Surrogate-model predictions for materials that may not exist (not calculations).

kesterite-type Ag₂ZnGeSe₄ | ML-r2SCAN shifted to the HSE06 gap | theoretical maximum power conversion efficiency of a 0.5 μm thick solar cell from direct absorption: 31 %
MgAcScO₄ (space group P6̄) | ML-r2SCAN shifted to the HSE06 gap | theoretical maximum power conversion efficiency of a 0.5 μm thick solar cell from direct absorption: 0 %
CeAsPuS₆ (space group P4₂nm) | ML-r2SCAN+U shifted to the HSE06 gap | theoretical maximum power conversion efficiency of a 0.5 μm thick solar cell from direct absorption: 29 %
CoGe₃S₈F₄₈ (space group C2/m) | ML-r2SCAN+rVV10 shifted to the HSE06 gap | theoretical maximum power conversion efficiency of a 0.5 μm thick solar cell from direct absorption: 0 %
LiCa₂TcN₄ (space group Pmn2₁) | ML-r2SCAN shifted to the HSE06 gap | theoretical maximum power conversion efficiency of a 0.5 μm thick solar cell from direct absorption: 2 %
V5Cu5MoSO30 (space group Pc) | ML-r2SCAN+U+rVV10 shifted to the HSE06 gap | theoretical maximum power conversion efficiency of a 0.5 μm thick solar cell from direct absorption: 16 %
C₂₀H₁₇NO₂ (space group P1) | ML-r2SCAN+rVV10 shifted to the HSE06 gap | theoretical maximum power conversion efficiency of a 0.5 μm thick solar cell from direct absorption: 0 %
C₁₆H₂₈N₁₀O₁₀Zn (space group P1̄) | ML-r2SCAN+rVV10 shifted to the HSE06 gap | theoretical maximum power conversion efficiency of a 0.5 μm thick solar cell from direct absorption: 0 %
Fr₂Rb₃AtSe₆ (space group C2/m) | ML-r2SCAN shifted to the HSE06 gap | theoretical maximum power conversion efficiency of a 0.5 μm thick solar cell from direct absorption: 24 %
C₂₆H₄₂Cl₄N₄O (space group P1) | ML-r2SCAN+rVV10 shifted to the HSE06 gap | theoretical maximum power conversion efficiency of a 0.5 μm thick solar cell from direct absorption: 0 %
Pb₂AgUS₅ (space group Cmc2₁) | ML-r2SCAN shifted to the HSE06 gap | theoretical maximum power conversion efficiency of a 0.5 μm thick solar cell from direct absorption: 25 %
C₁₂Br₉TaO₄S₂ (space group P1̄) | ML-r2SCAN+rVV10 shifted to the HSE06 gap | theoretical maximum power conversion efficiency of a 0.5 μm thick solar cell from direct absorption: 11 %
K₂NiSi₄O₁₀ (space group P1̄) | ML-r2SCAN+U shifted to the HSE06 gap | theoretical maximum power conversion efficiency of a 0.5 μm thick solar cell from direct absorption: 0 %
Tb₂GeB₂O₈ (space group Pbcn) | ML-r2SCAN shifted to the HSE06 gap | theoretical maximum power conversion efficiency of a 0.5 μm thick solar cell from direct absorption: 0 %
K₄Cu₂SbAs₃O₁₄ (space group P2₁/m) | ML-r2SCAN shifted to the HSE06 gap | theoretical maximum power conversion efficiency of a 0.5 μm thick solar cell from direct absorption: 0 %
Ag₂MgSnTeS₃ (space group Cm) | ML-r2SCAN+rVV10 shifted to the HSE06 gap | theoretical maximum power conversion efficiency of a 0.5 μm thick solar cell from direct absorption: 29 %
C₅H₉N₂O₈Yb (space group C222₁) | ML-r2SCAN+rVV10 shifted to the HSE06 gap | theoretical maximum power conversion efficiency of a 0.5 μm thick solar cell from direct absorption: 0 %
K₂CuPaTe₄ (space group P2/m) | ML-r2SCAN+rVV10 shifted to the HSE06 gap | theoretical maximum power conversion efficiency of a 0.5 μm thick solar cell from direct absorption: 24 %
Ba₃SrFeIO₁₂ (space group P2/c) | ML-r2SCAN shifted to the HSE06 gap | theoretical maximum power conversion efficiency of a 0.5 μm thick solar cell from direct absorption: 1 %
SbAsO₃ (space group P2₁/c) | ML-r2SCAN+rVV10 shifted to the HSE06 gap | theoretical maximum power conversion efficiency of a 0.5 μm thick solar cell from direct absorption: 0 %
Pb₄O₃F₉ (space group C2) | ML-r2SCAN+U shifted to the HSE06 gap | theoretical maximum power conversion efficiency of a 0.5 μm thick solar cell from direct absorption: 14 %
Sr₄Fe₂H₂F₂₁ (space group P1̄) | ML-r2SCAN+U shifted to the HSE06 gap | theoretical maximum power conversion efficiency of a 0.5 μm thick solar cell from direct absorption: 5 %
C₉H₁₂SiRuO₄ (space group P2₁) | ML-r2SCAN+rVV10 shifted to the HSE06 gap | theoretical maximum power conversion efficiency of a 0.5 μm thick solar cell from direct absorption: 0 %
LaGaO₂S (space group P4mm) | ML-r2SCAN shifted to the HSE06 gap | theoretical maximum power conversion efficiency of a 0.5 μm thick solar cell from direct absorption: 2 %
Cs₂LiAlBi₂ (space group Ibam) | ML-r2SCAN+rVV10 shifted to the HSE06 gap | theoretical maximum power conversion efficiency of a 0.5 μm thick solar cell from direct absorption: 26 %
LiHgCl3 (space group C2/m) | ML-r2SCAN shifted to the HSE06 gap | theoretical maximum power conversion efficiency of a 0.5 μm thick solar cell from direct absorption: 0 %
Ga₂SiF₆ (space group Fm3̄m) | ML-r2SCAN shifted to the HSE06 gap | theoretical maximum power conversion efficiency of a 0.5 μm thick solar cell from direct absorption: 0 %
Bi₆US₁₂ (space group R3̄) | ML-r2SCAN shifted to the HSE06 gap | theoretical maximum power conversion efficiency of a 0.5 μm thick solar cell from direct absorption: 18 %
dithulium trisulfide (space group Cmme) | ML-r2SCAN+rVV10 shifted to the HSE06 gap | theoretical maximum power conversion efficiency of a 0.5 μm thick solar cell from direct absorption: 7 %
Sr₂CaCrN₄ (space group Pmmn) | ML-r2SCAN shifted to the HSE06 gap | theoretical maximum power conversion efficiency of a 0.5 μm thick solar cell from direct absorption: 12 %
Sr3NiGaO6 (space group C2/c) | ML-r2SCAN+U shifted to the HSE06 gap | theoretical maximum power conversion efficiency of a 0.5 μm thick solar cell from direct absorption: 9 %
Ag2FeCrS4 (space group P-3m1) | ML-r2SCAN+U shifted to the HSE06 gap | theoretical maximum power conversion efficiency of a 0.5 μm thick solar cell from direct absorption: 21 %